Estimated by a model fitted to DFT

With ML-estimated r2SCAN+rVV10, we obtain for Cmcm VB(010) covered by P4/nmm HfSiS(001) a work of separation of 2.3 J/m².
With ML-estimated r2SCAN+rVV10, we obtain for P63mc ZnO(0001)A on F-43m YNiSb(110) a work of separation of 2.4 J/m².
With ML-estimated r2SCAN+rVV10, we obtain for I4/mmm Gd<sub>2</sub>BiO<sub>2</sub>(103) covered by I4/mmm Mn<sub>2</sub>Au(001) a work of separation of 2.1 J/m².
Calculations on Pnma BaI<sub>2</sub>(100) covered by P6<sub>3</sub>/mmc Tc(10-11) with ML-estimated r2SCAN+rVV10 (remark: this method failed a lab check: work of separation) yield a work of separation of 1 J/m².
Calculations on I-42d SiO<sub>2</sub>(100) covered by P2<sub>1</sub>3 RuSi(100) with ML-estimated r2SCAN+rVV10 yield a work of separation of 2.1 J/m².
With ML-estimated r2SCAN+rVV10, we obtain for Pm-3m Ti3AlN(110) on Pnma SrGd2O4(001) (remark: this method failed a lab check: work of separation) a work of separation of 2.5 J/m².
With ML-estimated r2SCAN+rVV10, we obtain for Cmcm YSi(010) on Fm-3m Co2MnGa(110) a work of separation of 2.7 J/m².
With ML-estimated r2SCAN+rVV10, we obtain for Pmc21 AlInN2(100) [wurtzite (11-20)] on I4/mmm Sr2TiO4(001) a work of separation of 2.4 J/m².
Calculations on Fm-3m TaN(100) on P63mc InN(10-10) with ML-estimated r2SCAN+rVV10 (remark: this method failed a lab check: work of separation) yield a work of separation of 2.3 J/m².
With ML-estimated r2SCAN+rVV10, we obtain for Cc Ga<sub>2</sub>Se<sub>3</sub>(010) covered by F-43m LiZnP(110) a work of separation of 1.1 J/m².
With ML-estimated r2SCAN+rVV10, we obtain for I4/mcm BaTe<sub>2</sub>(100) covered by C2/m Nb<sub>2</sub>Se(001) (remark: this method failed a lab check: work of separation) a work of separation of 0.8 J/m².
Calculations on P4<sub>2</sub>/mnm CoGa<sub>3</sub>(111) covered by P-31c Ti<sub>6</sub>O(0001) with ML-estimated r2SCAN+rVV10 yield a work of separation of 3.8 J/m².